Predictions of a model fitted to DFT for known or invented materials (not simulated directly)

1. orthorhombic O₃SeZn₄ in Pmn2₁, orthorhombic: ML-r²SCAN ΔE_f -1.37 eV/atom
2. trigonal Br₆CsPu₂ in P3̄1m, trigonal: ML-r2SCAN+U ΔE_f -1.98 eV/atom
3. hexagonal Ga₄Mn₃Mo₄Zn₃ in P6₃/mmc, hexagonal: ML-r²SCAN incompressibility 141 GPa
4. NbY on amorphous ZrO2 with 2 O/nm² between them: ML-r²SCAN (remark: a learned potential made the glass) unrelaxed work of separation 4.38 J/m²
5. NaAuIn3Sn in Cmcm: ML-r²SCAN room-temperature resistivity 29.1 micro-ohm cm
6. monoclinic Dy₂Rb₃Te₆Y in C2/m, monoclinic, neutral vacant Rb site (Va_Rb), Rb-rich: ML-r2SCAN+rVV10 E_form 2.91 eV
7. cubic BiRhSe in P2₁3, cubic, Cl-on-Se substitution (Cl_Se): ML-HSE06 (remark: further charges may be stable) ε(0/+1) − E_v 0.67 eV
8. a-Se₀.₆₄Ge₀.₂₂As₀.₁₄: ML-r2SCAN+rVV10 (remark: a learned potential made the glass) density ρ 4.19 g/cm³
9. ScNiB5O10 in P21/c: ML-r²SCAN ε(0) 8.5
10. NbTcSe₄ bilayer: ML-r2SCAN+rVV10 (remark: this method failed a lab check) W_sep 0.355 J/m²
11. cubic Bi₂CaCd₂Sr in F4̄3m, cubic: ML-PBEsol + spin-orbit coupling room-temperature resistivity 61 micro-ohm cm
12. LaGaO₃ (120) covered by Sn (100): ML-r2SCAN+rVV10 with HSE06 band edges n-type SBH 2.04 eV